Surrogate-model predictions

[surrogate r²SCAN+rVV10] UO2F2 (0001) grown on TlBiS2 (0001): work of separation W_sep = 0.26 J/m2
[surrogate r²SCAN+rVV10] CoPt (101) grown on AlB2-type YSi2 (10-11): work of separation W_sep = 3.1 J/m2
[surrogate r²SCAN+rVV10] AlF3 (01-12) grown on SrSnO3 (001): work of separation W_sep = 1.63 J/m2
[surrogate r²SCAN+rVV10] LaB6 (111) grown on CaMg2N2 (0001) (remark: this method failed a lab check: work of separation): work of separation W_sep = 1.24 J/m2